Estimates, from a fitted model

For each compound: ML-estimated atomic volume [Å³]; ML-estimated shear modulus [GPa]; ML-estimated Debye temperature [kelvin]
Cs4ZnNi3F12: 16.55 22.1 275
Zr2LaNi3: 18.24 29.5 247
Sr2In4O5: 17.64 38.2 296
Dy2GaSi2: 20.0 56 341
K8GeAs4: 33.4 8.6 193
Sr10Gd10Zn5O29 [C2]: 14.43 59 370
BaSbHO3: 16.60 18.3 226
Re2AsHO5: 12.44 39.7 302